Formula & Symmetry & Theory & Result \\
\hline
Ca$_{3}$Co$_{5}$Rh$_{5}$Pb$_{2}$O$_{20}$ & Cmmm, no. 65 & ML-r²SCAN+U & max. atomic moment 2.6 Bohr magnetons \\
germanium monoxide & F$\bar{4}$3m, no. 216 & ML-r²SCAN+U & density of states effective mass for electrons 1.6 mₑ \\
Rh2AuGa2 & P4/mbm & ML-r2SCAN & DOS at the Fermi level 0.40 per eV per atom \\
TiPtGa & Pnma & ML-r2SCAN & estimated E$_{g}$ (with SOC) 0.0 eV \\